Formula & Space group & Method & Result \\
\hline
Ca2In2O5 & Ima2 & ML-r²SCAN & high-frequency dielectric constant ε_∞ 3.88 \\
C12H24HgI2O6 & C2/m & ML-HSE06 & high-frequency dielectric constant ε_∞ 2.74 \\
CaFe2BrCl7 & Pc & ML-r²SCAN & ion-clamped dielectric constant (r²SCAN) 3.13 \\
CsAgBe2F6 & P63/m & ML-HSE06 & high-frequency dielectric constant ε_∞ 2.09 \\
Sr2Sc3AlGa4O14 & P3 & ML-r2SCANh & high-frequency dielectric constant ε_∞ 3.44 \\
LiMgAlSi3As6 & Cc & ML-r²SCAN & high-frequency dielectric constant ε_∞ 9.2 \\
Sr2ZnCdSeS3 & P1 & ML-r2SCAN and r2SCAN+rVV10 & high-frequency dielectric constant ε_∞ 5.21 \\
Fr3VO2(SO4)2 & P21 & ML-r²SCAN & high-frequency dielectric constant ε_∞ 2.53 \\
Pt3Zn3(TeO6)(PO4)2 & P321 & ML-r2SCANh & high-frequency dielectric constant ε_∞ 3.91 \\
pyrochlore Y2Mn2O7 & - & ML-PBEsol+U & high-frequency dielectric constant ε_∞ 7.72 \\
Ga2Ti2O7 & P21/c & ML-r²SCAN & high-frequency dielectric constant ε_∞ 3.87 \\
RbNaPoF6 & Pc & ML-HSE06 & high-frequency dielectric constant ε_∞ 2.21 \\